These calculated values have been blurred a little, so none is exact.

For Si on Ge's site next to a vacancy of Ge in diamond-cubic Ge (Fd-3m), approximate HSE06 gives the E(-2/-3) - E<sub>VBM</sub> as 0.4 eV.
What does approximate HSE06 give for the E(+3/+2) - E<sub>VBM</sub> of the Vac<sub>Y</sub>–Vac<sub>O</sub> complex in cubic yttrium oxide (remark: the host may rearrange around v_O–v_Y(+3); the host may rearrange around v_O–v_Y(+2))? about 0.19 eV.
Our approximate r²SCAN+rVV10 with HSE06 band edges estimate of the hole barrier from MoTeS into WSTe for WSTe/MoTeS bilayer (remark: unreliable, as it has next to no gap; this method failed a lab check: barrier for holes) is -1.56 eV.
The entry for the ferroelectric orthorhombic HfO<sub>2</sub> (100)/cubic ScN (100) interface records the approximate r²SCAN+rVV10 with HSE06 band edges electron barrier from ScN into HfO<sub>2</sub> as about 2.19 eV.
Based on approximate HSE06, the segregation energy relative to bulk silicon for substitutional Be on Ge or Si sites at the Ge/Si(110) interface (1.59×10¹⁴ per cm²) is estimated at about -1.18 eV.
In the case of substitutional S on Ge or Si sites at the Ge/Si(110) interface (1.59×10¹⁴ per cm²), the E<sub>rel</sub> (substitutional, Si atomic layer 3, main interface site = 0) from approximate r²SCAN is about 0.20 eV.
For a system consisting of interstitial copper at the interface of GaAs grown on (110)-oriented germanium (1.46×10¹⁴ per cm²) (remark: another sort of site lies lower), the approximate HSE06 segregation energy relative to bulk germanium is about -0.1 eV.
Within the approximate r²SCAN approximation, the ΔE<sub>m</sub> for migration in the (1 0 -1) plane for Ti-vacancy-assisted migration of Ti-site Ge in tetragonal titanium dioxide (I4<sub>1</sub>/amd, No. 141, anatase, -4 charge state) (remark: The r2SCAN search in 96 sites also met a path whose top is at only about 2.0 eV) takes the value about 2.3 eV.
Q: What is the approximate r²SCAN+rVV10 with HSE06 band edges hole barrier from YCrO<sub>3</sub> into SrTiO<sub>3</sub> for Pnma YCrO3(001) on Pm-3m SrTiO3(110)? A: about 0.92 eV.
Approximate dielectric-dependent hybrid + SOC predicts the hole barrier from β-Al<sub>1.5</sub>In<sub>0.25</sub>Ga<sub>0.25</sub>O<sub>3</sub> into β-Al<sub>1.5</sub>Ga<sub>0.5</sub>O<sub>3</sub> for the β-Al<sub>1.5</sub>In<sub>0.25</sub>Ga<sub>0.25</sub>O<sub>3</sub>/β-(Al<sub>x</sub>Ga<sub>1−x</sub>)<sub>2</sub>O<sub>3</sub> (x = 0.75) heterojunction, coherently strained to (−201)-oriented β-Al<sub>1.5</sub>Ga<sub>0.5</sub>O<sub>3</sub> (remark: this method failed a lab check: barrier for holes) to be 0.09 eV.
Our approximate r²SCAN estimate of the E(d = 3.08 Å) − E(nearest pair) for q = 0 (lowest found) for the S<sub>N</sub>–Be<sub>Al</sub> complex in wurtzite aluminum nitride is about 1.0 eV.
